Machine-learning estimates, not calculations

1. 4H-SiC, complex of a vacancy left by a missing Si atom and In substituting for Si at nearest-neighbour separation: ML-estimated HSE06 (remark: shallow levels aren't counted) transition level above valence band (0/-1) 1.02 eV
2. monoclinic HfO2, Ta at a Hf site next to Ti replacing a Hf atom: surrogate HSE06 (remark: shallow levels aren't counted) transition level above valence band (-1/-2) 5.28 eV